| formula | space group | system | method | remark | result |
|---|---|---|---|---|---|
| In0.375Al0.625As0.9375Sb0.0625/In0.875Ga0.125As0.375P0.625 on InP(001) | - | - | ML-HSE06 with spin–orbit coupling | this method failed a lab check | valence band lineup (In0.375Al0.625As0.9375Sb0.0625 measured from In0.875Ga0.125As0.375P0.625) 0.04 eV |
| melt-quenched amorphous Ga0.46S0.3Ge0.24 | - | - | ML-r2SCAN+rVV10 | a learned potential made the glass | mass per unit volume 4.46 g/cm³ |
| BaInCu3P2Se2O6 | R3 | - | ML-r2SCAN+rVV10 and PBEsol+U | - | electronic part of the relative permittivity (εel) 5.84 |
| melt-quenched amorphous hafnium aluminum zirconium lanthanum oxynitride (Hf0.6Al0.19Zr0.11La0.1O0.928N0.618) | - | - | ML-DFT (r2SCAN) | a learned potential made the glass | static dielectric constant ε0 22.0 |
| SnTiCa2Si2O10 | P-1, triclinic | Sb_Sn | ML-hybrid DFT (HSE06) | further charges may be stable | (+/0) charge transition level above the VBM 3.94 eV |
| monolayer Bi2Se3 on Os(10-10) | - | - | ML-r2SCAN+rVV10 | - | ideal work of separation (unrelaxed) 4.18 J/m² |
| (30-31) Co3NbB2 surface | P6/mmm, hexagonal | - | ML-DFT (r2SCAN) | - | work function 4.58 eV |
| 2L-Ta2CuF12 | - | - | ML-r2SCAN+rVV10 | this method failed a lab check | ideal work of separation 0.287 J/m² |
| GaAlAg2O4 | P-3m1, trigonal | - | ML-hybrid DFT (HSE06) | - | electronic part of the relative permittivity (εel) 4.95 |
| TiZr2S6 | C2/m, monoclinic | - | ML-r2SCAN+rVV10 | - | shear modulus 24.8 GPa |
| (010) Ni4Cd6CaGe2C2 surface | Pmmn, orthorhombic | - | ML-DFT (r2SCAN) | - | work function 3.95 eV |
| (30-1) InMg3N3 surface | P2/m, monoclinic | - | ML-DFT (r2SCAN) | - | surface formation energy 1.11 J/m² |
| (100) RhMg2Ca surface | Pnma, orthorhombic | - | ML-DFT (r2SCAN) | - | work function 2.92 eV |
| AgLaBaS3 | R3m, rhombohedral | - | ML-r2SCAN+rVV10 | - | estimated bandgap energy 2.20 eV |
| zinc aluminate | Imma, orthorhombic | zinc vacancy diffusion, ion charge: 2, path: the easiest | ML-r2SCAN on a learned potential's paths | - | E_mig 0.34 eV |
| melt-quenched amorphous Se0.67Cu0.33 | - | - | ML-r2SCAN+rVV10 | a learned potential made the glass | formation energy -0.05 eV/atom |